Estimated by a model fitted to DFT

Q: What does ML-predicted r2SCAN+rVV10 give for P-62m TaN(11-20) on Ima2 Ba2In2O5(100) (remark: this method failed a lab check: work of separation)?
A: The work of separation is 2.07 J/m².